# Surrogate-model predictions for possibly hypothetical materials (not first-principles results)

[ML-r²SCAN] Fe2Pd8Zn in C2/m: plasma frequency = 4.11 eV